# Neural-network predictions for materials that may not exist

We ran ML-r²SCAN on a neutral P vacancy in La6Cu8P8O3 in C222 (P-rich) and found that its formation enthalpy is 1.79 eV.